ML estimates for real and hypothetical materials (not calculations).

ML-r²SCAN predicts that Hf2Ga3Te in C2/m has a plasma energy of 3.07 eV.
ML-r²SCAN+rVV10 gives amorphous Al61Ba19Ta11Si9 oxide (remark: a learned potential made the glass) an elastic modulus (E) of 87 GPa.
ML-r²SCAN+rVV10 gives hexagonal SrAg5 (10-10) deposited on Mn (110) (Im-3m) (remark: this method failed a lab check) a work of interfacial separation of 2.44 J/m².
ML-r²SCAN with HSE06 band edges predicts that ZnO (10-10) covered by HfGa3 (remark: this method failed a lab check) has an electron Schottky barrier of -0.40 eV.
ML-r²SCAN+rVV10 predicts that the (331) surface plane of Sc2IrGe in Fm-3m, #225 has a surface energy σ of 1.33 J/m².
ML-r²SCAN predicts that Al14Ni10SnRh3 in P4/mmm has a predicted band gap of 0.00 eV.
ML-r²SCAN+rVV10 with HSE06 band edges predicts that the cubic CdSe (110)/hexagonal K3As (0001) heterojunction has a valence band offset ΔEv (positive if lower in the substrate) of -1.42 eV.
ML-r²SCAN+rVV10 gives In4SiS4 in C2/c, #15 a hole effective mass mp* of 0.64 mₑ.